| formula | space group | system | functional | result |
|---|---|---|---|---|
| La2 S2 Se1 | #70 | temperature: 300 | ML-r2SCAN+rVV10 | isotopically pure average lattice thermal conductivity at 300 K (r2SCAN, BTE) 3.04 W/(m·K) |
| Ge6 Np6 O46 Ti5 U3 | #2 | for T = 300 K | ML-r²SCAN | lattice thermal conductivity κ_pure of isotopically pure material 3.3 W/(m·K) |
| Rb1 Sb1 | #19 | for T = 300 K | ML-r²SCAN | lattice thermal conductivity κ_pure of isotopically pure material 0.39 W/(m·K) |
| Co1 O4 Pb1 Si1 | #9 | for T = 300 K | ML-r2SCAN+U | lattice thermal conductivity κ_pure of isotopically pure material 1.43 W/(m·K) |
| Mg1 P2 Si1 | #2 | temperature: 300 | ML-r2SCAN+rVV10 | isotopically pure average lattice thermal conductivity at 300 K (r2SCAN, BTE) 10.5 W/(m·K) |
| Bi1 Cs3 Te3 | #15 | for T = 300 K | ML-r2SCAN+rVV10 | lattice thermal conductivity κ_pure of isotopically pure material 0.240 W/(m·K) |
| Ge1 N16 P6 Sr6 Zn1 | #13 | for T = 300 K | ML-r²SCAN | lattice thermal conductivity κ_pure of isotopically pure material 3.11 W/(m·K) |
| Cs3 Rb4 S1 Se7 V1 | #5 | for T = 300 K | ML-r2SCAN+rVV10 | lattice thermal conductivity κ_pure of isotopically pure material 0.298 W/(m·K) |
| ordered In0.8Ga0.2N | #33 | - | ML-r²SCAN | isotopically pure average lattice thermal conductivity at 300 K (r2SCAN, BTE) 54 W/(m·K) |
| Ag2 O1 Si1 Te3 Zn1 | #8 | for T = 300 K | ML-r²SCAN | lattice thermal conductivity κ_pure of isotopically pure material 0.77 W/(m·K) |
| Cu2 Ge1 S4 Sr1 | #152 | - | ML-r2SCAN+rVV10 | isotopically pure average lattice thermal conductivity at 300 K (r2SCAN, BTE) 1.84 W/(m·K) |
| As1 Ba1 Cd1 H1 | #186 | for T = 300 K | ML-r²SCAN | lattice thermal conductivity κ_pure of isotopically pure material 3.7 W/(m·K) |
| HfH2Se | R3m | at 300 K | ML-r²SCAN | lattice thermal conductivity κ_pure of isotopically pure material 27.3 W/(m·K) |
| F2 O1 Sr2 | #139 | for T = 300 K | ML-r²SCAN | lattice thermal conductivity κ_pure of isotopically pure material 6.3 W/(m·K) |
| Bi1 Ir1 S3 | #62 | for T = 300 K | ML-r2SCAN+rVV10 | lattice thermal conductivity κ_pure of isotopically pure material 5.4 W/(m·K) |
| Cd3 Cs1 K3 Te7 | #8 | for T = 300 K | ML-r2SCAN+rVV10 | lattice thermal conductivity κ_pure of isotopically pure material 0.37 W/(m·K) |